Estimates from a network trained on simulations for materials that may not exist (not first-principles results).

With an ML model of a dielectric-dependent hybrid with spin–orbit coupling, we obtain for La0.5Bi0.5Al0.75Sc0.25O3/LaAlO3 on a (001) BaTiO3 substrate (remark: this method failed a lab check) an electron barrier from the first layer into the second of 0.89 eV.
Calculations on the Au7Ga2 (10-11) surface (P-31m, no. 162) with ML-RPBE yield an adsorption energy of Cl by RPBE of -0.44 eV.
Calculations on PbHf0.75Sn0.25O3/La0.5Bi0.5LuO3 on Ba0.5Pb0.5SnO3(001) with an ML model of a dielectric-dependent hybrid with spin–orbit coupling (remark: this method failed a lab check) yield a hole barrier from the first layer into the second of -0.29 eV.
With ML-r²SCAN+rVV10 with HSE06 band edges, we obtain for ZnSb(100) (Pbca) on an InGaSb2(100) (P-4m2) [zincblende (110)] substrate, fit 2 a valence offset (film less substrate) of -0.03 eV.
With ML-HSE06 with spin–orbit coupling, we obtain for In0.3125Al0.6875As0.5P0.5/Ga0.75Al0.25P on a (110) Ge substrate (remark: this method failed a lab check) a hole barrier from the first layer into the second of -0.05 eV.
With ML-r²SCAN+rVV10, we obtain for Fm-3m HfN(100) on I4/mmm Sr4As2O(001) (remark: this method failed a lab check) a work of separation of 0.86 J/m².
Calculations on the Lu2ScSiC (110) surface (Cmcm, no. 63) with ML-PBEsol yield a work function of 2.81 eV.
Calculations on a substitutional vanadium impurity at the Ga site in ordered GaSb0.75As0.25 (P-43m, no. 215) with ML-r²SCAN+rVV10 with HSE06 band edges (remark: further charges may be stable) yield a transition level above valence band (+1/0) of 0.01 eV.
Calculations on the (011) surface of Te2BiTaO6 (P21/c) (from the bulk band edges) with ML-r²SCAN+U yield an ionization potential of 5.46 eV.
Calculations on R-3m Ba3As2O8(01-12) on P21 Te2O5(001) with ML-r²SCAN+rVV10 (remark: this method failed a lab check) yield a work of separation of 0.88 J/m².
Calculations on AlScCF2 (P3m1, no. 156) with ML-r2SCAN yield a bulk modulus of 116 GPa.
Calculations on MnCuZn4 (P4/mmm, no. 123) with ML-r2SCAN yield a plasma frequency of 6.68 eV.
Calculations on In0.5Ga0.5As0.5625Sb0.4375/In0.5625Al0.4375As0.75Sb0.25 on a (110) InAs substrate with ML-HSE06 with spin–orbit coupling (remark: this method failed a lab check) yield an electron barrier from the first layer into the second of 0.23 eV.
With ML-r2SCAN, we obtain for the RhBi2/AlSb(001) contact an interface energy of 0.45 J/m².
Calculations on Ni3Sc2O6 (C2/m, no. 12) with ML-GW (G0W0 from r²SCAN) yield an estimated band gap of 4.06 eV.
With ML-r²SCAN+rVV10 with HSE06 band edges, we obtain for a substitutional Cr impurity at the Cu site (Cr_{Cu}) in CuIn3P2Te2 (P-4m2, no. 115) (growth conditions most conducive to defect formation) (remark: further charges may be stable) a formation energy with Fermi level in mid gap of 1.41 eV.